Machine-learning estimates, not calculations

According to ML-predicted r2SCAN, Ru on the C site paired with a C vacancy with charge 0 in SiC (4H) has a migration barrier of 4.49 eV.